Estimates for ideal, clean interfaces

YSb(100) [Fm-3m] on a V(100) [Im-3m] substrate by ML-estimated r2SCAN+rVV10 => W_sep 2.8 J m-2
I4/mmm Sr2TiO4(001) on P4/nmm BaHBr(001) by ML-estimated r2SCAN+rVV10 => W_sep 0.3 J m-2
rutile-structured TiO2(110)–Mg(0001) interface by ML-estimated r2SCAN+rVV10 (remark: this method failed a lab check: a work of adhesion's change between two substrates) => W_sep 1.8 J m-2
Pt(100) [Fm-3m] on a TaB(111) [Cmcm] substrate by ML-estimated r2SCAN+rVV10 => W_sep 5.7 J m-2
Fm-3m PbS(111) on P-421m AgYTe2(001) by ML-estimated r2SCAN+rVV10 => W_sep 0.3 J m-2
Fm-3m TiN(100) on Fm-3m La(100) by ML-estimated r2SCAN+rVV10 => W_sep 1.7 J m-2
NbP(101) [I41md] on an Al4C3(0001) [R-3m] substrate by ML-estimated r2SCAN+rVV10 (remark: this method failed a lab check: work of separation) => W_sep 1.3 J m-2
Y5Ge3(0001) [P63/mcm] on a Sb2Te3(0001) [R-3m] substrate by ML-estimated r2SCAN+rVV10 (remark: this method failed a lab check: work of separation) => W_sep 2.2 J m-2